Predictions of a model fitted to DFT for materials that may not exist (not simulated directly).

Formula & Symmetry & Case & Theory & Change in net magnetic moment [μB] \\
\hline
Ca$_2$YCu$_2$Ir$_2$Ru$_3$ & C2/m, No. 12 & neutral yttrium vacancy (VY), Y-rich & ML-r2SCAN & -0.01 \\
Na$_3$BiCd$_2$O$_6$ & Amm2, No. 38 & neutral sodium vacancy (VNa), Na-rich & ML-r2SCAN & 0.94 \\